According to ML-r2SCAN, the (101) facet of Zr6As2N (#12) has a surface energy of 1.75 J/m².